Approximate values from a learned model for real and hypothetical materials.

Formula & Symmetry & Theory & Result \\
\hline
cobalt palladium telluride (CoPd2Te6) & C2/m, No. 12 & ML-r²SCAN+rVV10 & plasma frequency 3.41 eV \\
Ca-La-In compound CaLaIn & P63/mmc, No. 194 & ML-r²SCAN & plasma frequency 0.99 eV \\
Sc3Au2Zn4 & C2/m & ML-r²SCAN & plasma frequency 4.37 eV \\
KOsAs & P4/nmm & ML-r²SCAN, from the Fermi surface & mean plasma frequency 1.88 eV \\
Co-Ni-In compound Co4NiIn5 & P4/mmm, No. 123 & ML-r²SCAN & plasma frequency 3.17 eV \\
Y-La-In compound Y2LaIn2 & Immm, No. 71 & ML-r²SCAN & plasma frequency 2.56 eV \\
Ba2NiIr3Ge4 & P-4m2 & ML-r²SCAN & plasma frequency 3.61 eV \\
tin telluride (Sn4Te5) & P-3m1, No. 164 & ML-r²SCAN+rVV10 & plasma frequency 2.95 eV \\
SnZnAg2Te3Se & Cm, No. 8 & ML-r²SCAN+rVV10 & plasma frequency 0.54 eV \\
Mg-Ni-Pd compound MgNi5Pd6 & Immm, No. 71 & ML-r²SCAN & plasma frequency 4.97 eV \\
SiFeRhGa & P-4m2, No. 115 & ML-r²SCAN & plasma frequency 3.12 eV \\
In3Ga9Ni2Rh10 & P4mm & ML-r²SCAN & plasma frequency 3.94 eV \\
Ni-Al-Sn compound Ni12Al3Sn & I4/mmm, No. 139 & ML-r²SCAN & plasma frequency 3.27 eV \\
YLuAsTe & R3m, No. 160 & ML-r²SCAN+rVV10 & plasma frequency 3.91 eV \\
Sc-Fe-Zn compound ScFeZn4 & F-43m, No. 216 & ML-r²SCAN & plasma frequency 2.49 eV \\
Ti2WSi2 & P4/mbm & ML-r²SCAN & plasma frequency 2.60 eV \\
strontium titanium tantalum oxide (Sr3Ti2TaO9) & Cm, No. 8 & ML-r²SCAN+U & plasma frequency 2.47 eV \\
Ca2Ga4Ge2Pd11Pt2 & Pmm2 & ML-r²SCAN & plasma frequency 3.61 eV \\
VBaSe2S & Amm2, No. 38 & ML-r²SCAN & plasma frequency 1.48 eV \\
Ti-Pd-Zn compound Ti4PdZn & I422, No. 97 & ML-r²SCAN & plasma frequency 2.51 eV \\
Y-Nb-Ga compound Y3NbGa8 & R3m, No. 160 & ML-r²SCAN & plasma frequency 2.49 eV \\
HgCu2SiTe4 & P-42m, No. 111 & ML-r²SCAN+rVV10 & plasma frequency 0.72 eV \\
Ba-Bi-Pd-Rh compound Ba4Bi3Pd2Rh3 & R3m, No. 160 & ML-r²SCAN+rVV10 & plasma frequency 2.57 eV \\
Nb-Ni-Al compound NbNi9Al2 & P4/mmm, No. 123 & ML-r²SCAN & plasma frequency 2.37 eV \\
YPt3B & P4mm & ML-r²SCAN & plasma frequency 4.17 eV \\
Mg-Ti-Rh compound MgTi5Rh6 & P21/m, No. 11 & ML-r²SCAN & plasma frequency 2.81 eV \\
Sc3GeN2 & P3m1, No. 156 & ML-r²SCAN & plasma frequency 3.82 eV \\
Zr-Co-Zn compound Zr3Co2Zn & P4/mmm, No. 123 & ML-r²SCAN & plasma frequency 3.03 eV \\
Ta-Ag compound Ta3Ag2 & I4/mmm, No. 139 & ML-r²SCAN & plasma frequency 4.57 eV \\
strontium calcium rhenium nitride (Sr2CaReN4) & P21/m, No. 11 & ML-r²SCAN & plasma frequency 1.03 eV \\
Ca-Zn-Ga compound Ca5Zn4Ga & P4/mmm, No. 123 & ML-r²SCAN & plasma frequency 5.64 eV \\
hafnium aluminum nitride (Hf3Al2N) & P4132, No. 213 & ML-r²SCAN & plasma frequency 2.09 eV \\